Rough figures, taken from calculations and perturbed at random

zircon-type hafnium silicate, Si-on-Hf antisite next to Ti substituting for Hf by approximate hybrid DFT (HSE06) => binding energy Eb (positive means attraction) for Si_Hf^- + Ti_Hf^- → (Si_Hf–Ti_Hf)^2- -0.06 eV
wurtzite GaN [P63mc], C on N's site next to interstitial Ga by approximate hybrid DFT (HSE06) => binding energy Eb (positive means attraction) for C_N^- + Ga_i^+ → (C_N–Ga_i)^0 1.54 eV
4H-silicon carbide [P63mc, no. 186], Mg substituting for Si next to Mg substituting for Si by approximate hybrid DFT (HSE06) (remark: Mg_Si–Mg_Si can rearrange into a lower defect) => binding energy Eb (positive means attraction) for Mg_Si^- + Mg_Si^- → (Mg_Si–Mg_Si)^2- -0.64 eV
h-boron nitride, H in an interstitial position next to H in an interstitial position by approximate hybrid DFT (HSE06) (remark: H_i–H_i(+2) is lower with its parts further apart) => binding energy Eb (positive means attraction) for H_i^+ + H_i^+ → (H_i–H_i)^2+ -0.95 eV
monoclinic hafnium oxide [P21/c, no. 14], Ca substituting for Hf next to N substituting for O by approximate hybrid DFT (HSE06) (remark: the host may rearrange around Ca_Hf–N_O(+5); Ca_Hf–N_O(+5) may not be converged; the host may rearrange around Ca_Hf–N_O(+4); Ca_Hf–N_O(+4) may not be converged) => E(4+/5+) - E_VBM -0.24 eV
monoclinic gallium oxide, Fe substituting for Ga next to Li substituting for Ga by approximate hybrid DFT (HSE06) => binding energy Eb (positive means attraction) for Fe_Ga^0 + Li_Ga^- → (Fe_Ga–Li_Ga)^- 0.59 eV
low quartz (silica), F in an interstitial position next to H in an interstitial position by approximate hybrid DFT (HSE06) (remark: F_i can rearrange into a lower defect) => binding energy Eb (positive means attraction) for F_i^0 + H_i^+ → (F_i–H_i)^+ 0.11 eV
alpha-SnO [P4/nmm], vacancy of O next to a vacancy of Sn by approximate hybrid DFT (HSE06) => binding energy Eb (positive means attraction) for neutral pair from neutral constituents 1.78 eV
α-alumina [R-3c, no. 167], Ga substituting for Al next to Zn substituting for Al by approximate hybrid DFT (HSE06) (remark: some electrons of Ga_Al–Zn_Al(-3) may be the host's own) => E(3-/-) - E_VBM 7.56 eV
indium phosphide, interstitial Hf diffusion, q = +2 by approximate DFT (r2SCAN) => migration barrier for 3D diffusion 1.38 eV
diamond cubic Si [Fd-3m], In on Si's site next to interstitial C by approximate hybrid DFT (HSE06) => binding energy Eb (positive means attraction) for neutral pair from neutral constituents 1.76 eV
ordered ferroelectric HZO, interstitial Fe diffusion, q = +3, unpaired electrons: 1 by approximate DFT (r2SCAN) (remark: If the spin changes on the way, to 3 unpaired electrons, the barrier in r2SCAN in the smaller cell could be as low as 2.37 eV; If the spin changes on the way, to 5 unpaired electrons, the barrier in r2SCAN could be as low as 2.23 eV; If the spin changes on the way, to 5 unpaired electrons, the barrier in HSE06 could be as low as 2.06 eV) => migration barrier along [1 0 0] 3.23 eV
zinc oxide, F substituting for O next to F substituting for O by approximate hybrid DFT (HSE06) => binding energy Eb (positive means attraction) for Fermi energy at mid-gap -0.74 eV
bixbyite indium oxide, Ti substituting for In next to a missing O atom by approximate hybrid DFT (HSE06) => E(+/3+) - E_VBM 2.91 eV
zinc-blende GaAs [F-43m], Ga on As's site next to Se on As's site by approximate hybrid DFT (HSE06) (remark: at or just beyond a band edge in HSE06) => E(+/2+) - E_VBM 0.31 eV
TiO2 [I41/amd], N migration by the interstitial mechanism, anatase, charge -1 by approximate DFT (r2SCAN) => Em in the (0 0 1) plane 2.07 eV